La3Pd4 (space group Cmcm)
functional: ML-r²SCAN
width of hyperbolic range: 0.000 eV

LaHf2Pd2 (space group I4/mmm)
functional: ML-r²SCAN
width of hyperbolic range: 0.000 eV

Gd3Mg2Au (space group P21/m)
functional: ML-r²SCAN
width of hyperbolic range: 0.000 eV

MgGe (space group Pmma)
functional: ML-r²SCAN
width of hyperbolic range: 0.113 eV

BaLaNi4Si2 (space group P-6m2)
functional: ML-r²SCAN
width of hyperbolic range: 0.300 eV

Y2Au4Ga3Os (space group P-4m2)
functional: ML-r²SCAN
width of hyperbolic range: 0.000 eV

Ba3Sr2Y3Co8Ni8 (space group P4/nmm)
functional: ML-r²SCAN
width of hyperbolic range: 0.000 eV

W2Rh5Cu (space group Pm)
functional: ML-r²SCAN
width of hyperbolic range: 0.000 eV